Approximate values from a learned model for possibly hypothetical materials (not first-principles results).

Pm-3m MgAg(110) contact to Fm-3m PbF$_{2}$(111); ML-r²SCAN+rVV10 with HSE06 band edges (remark: this method failed a lab check); φ$_{Bn}$ 1.29 eV
NaCl-type HoAs; ML-DFT-HSE06 (remark: 4f levels left out); estimated band-gap energy 0.00 eV
orthorhombic Ba$_{3}$Au$_{2}$Th$_{7}$ [Cmmm, No. 65]; ML-DFT-r2SCAN; estimated band-gap energy 0.00 eV
R-3 ScCl$_{3}$(0001) on P4$_{2}$/mnm SnO$_{2}$(100); ML-r²SCAN+rVV10 (remark: this method failed a lab check); interface separation energy 0.20 J m-2
LuP5O14(001) slab [#15]; ML-DFT-r2SCAN; E$_{surf}$ 0.83 J m-2
monoclinic CdAu$_{2}$F$_{12}$ [C2/c, No. 15]; ML-DFT-r2SCAN; hole effective mass 8.9 m_0
orthorhombic HfYRu$_{2}$ [Cmcm, No. 63]; ML-DFT-r2SCAN; incompressibility 156 GPa
monoclinic Mg$_{2}$NbN$_{3}$ [C2/c, No. 15], substitutional carbon impurity at the nitrogen site (CN), growth conditions giving the lowest defect formation energy; ML-r²SCAN with HSE06 band edges (remark: further charges may be stable); defect formation energy E^f for a mid-gap Fermi level 1.73 eV
amorphous Al$_{0.75}$P$_{0.14}$B$_{0.11}$O$_{1.64}$; ML-r²SCAN with HSE06's shift (remark: a learned potential made the glass; this method failed a lab check); estimated Tauc bandgap E$_{g}$ 6.23 eV
monoclinic C$_{3}$H$_{8}$KO$_{6}$P [P2$_{1}$/c, No. 14]; ML-r²SCAN+rVV10; electron band mass 7.2 m_0
ML ZrSe$_{2}$ on a Tl(0001) electrode; ML-r²SCAN+rVV10; rigid work of separation 0.62 J m-2
Al, isolated Cr solute atom; ML-DFT-r2SCAN; E$_{sol}$ relative to the pure solute element -0.38 eV